| crystal | space group | case | method | remark | result |
|---|---|---|---|---|---|
| face-centered cubic Zr | - | dilute Se impurity | ML-DFT (r2SCAN) | - | solution energy E_sol (elemental solute reference) -1.2 eV |
| (0001) hexagonal AlSe surface | P63/mmc | - | ML-r2SCAN+rVV10 | - | ionization potential (IP) 5.8 eV |
| monoclinic YSbO3 | P21 | - | ML-r2SCAN+rVV10 | - | effective mass of electrons 1.2 m_e |
| tetragonal ZrScCuPt4Au5 | P4/mmm | - | ML-DFT (r2SCAN) | - | predicted band-gap energy 0.0 eV |
| SrMgAu4Zn2 | R-3m | - | ML-DFT (r2SCAN) | - | plasma frequency ωp 6.0 eV |
| (100) tetragonal Sc2ZrTl surface | P4/mmm | - | ML-DFT (r2SCAN) | - | work function φ 3.3 eV |
| (100) tetragonal Ag3S2 surface | P-421m | - | ML-DFT (r2SCAN) | - | work function φ 5.5 eV |
| GaN(10-10)–Zr2Cu interface | - | - | ML-r2SCAN with HSE06 band edges | this method failed a lab check | ΦBn 0.7 eV |
| tetragonal Y4CSb2 | I4/mmm | - | ML-DFT (r2SCAN) | - | plasma frequency ωp 3.0 eV |
| ZnZrO3 | R3c | F on O's site | ML-r2SCAN with HSE06 band edges | further charges may be stable | (+1/0) level relative to the valence band maximum 5.0 eV |
| monolayer MoSSe (Se side down)/TiSe2 interface | - | - | ML-r2SCAN+rVV10 | - | work per unit area to rigidly separate the interface 0.3 J/m² |
| c-BN(110)–ScAl3 interface | - | - | ML-r2SCAN with HSE06 band edges | this method failed a lab check | ΦBn 2.7 eV |
| (10-13) hexagonal Hf3AlC2 surface | P63/mmc | - | ML-DFT (r2SCAN) | - | E_ads(H) from r2SCAN -1.3 eV |
| orthorhombic CaDyScSe4 | Pnma | - | ML-r2SCAN, quasi-harmonic to first order | - | mean linear thermal expansion coefficient at 300 K from r2SCAN 12 ppm/K |
| Si0.1875Ge0.78125Sn0.03125–Ge0.96875Sn0.03125 heterointerface, pseudomorphic on In0.0625Ga0.9375As(001) | - | - | ML-HSE06 with spin–orbit coupling | this method failed a lab check | VBO (Si0.1875Ge0.78125Sn0.03125 relative to Ge0.96875Sn0.03125) -0.2 eV |
| La0.67K0.33O1.17 glass | - | - | ML-DFT (r2SCAN) | a learned potential made the glass | low-frequency dielectric constant 20 |
| ZnSiMoO6 | P321 | temperature: 300 | ML-DFT (r2SCAN) | - | direction-averaged phonon thermal conductivity of the isotopically pure crystal at 300 K from the Boltzmann transport equation with r2SCAN 4 W/m·K |
| monoclinic Fr2Ba3Au2Sb2S10 | C2/m | - | ML-hybrid DFT (HSE06) | - | optical permittivity ε_opt 4.9 |
| amorphous La48Al27Si25 oxide | - | - | an ML model of a learned potential | - | mass density ρm 4.6 g/cm^3 |
| monoclinic Ti3Nb6In2Fe4 | Cm | - | ML-MS2 | - | ΔHf -0.1 eV/atom |
| Cu(111) on an YVO4(100) (zircon structure) substrate | - | - | ML-r2SCAN+rVV10 | this method failed a lab check | work of separation 0.7 J/m² |
| InAl2P3 | Cc | (010) surface | ML-DFT (r2SCAN) | - | ionization potential (IP) 5.8 eV |
| orthorhombic Y2Pt3In5 | Cmc21 | neutral V_Pt center, Pt-rich regime | ML-DFT (r2SCAN) | - | formation enthalpy 1.9 eV |
| amorphous Ta0.6Ga0.4O2.1 on Si | - | - | ML-r2SCAN with hybrid band edges | a learned potential made the glass; this method failed a lab check | ΔEc (Ta0.6Ga0.4O2.1 relative to Si) 0.8 eV |